Estimated by a model fitted to DFT

{"formula": "Fm-3m PrH2 (110)/P4_2/mnm ZnF2 (100) stack", "xc": "estimated r2SCAN+rVV10", "remark": "this method failed a lab check: work of separation", "W_sep [J m⁻²]": 1.58}
{"formula": "P2_1/m TaS3 (10-2)/P4_132 Mo3Al2C (100) stack", "xc": "estimated r2SCAN+rVV10", "W_sep [J m⁻²]": 1.65}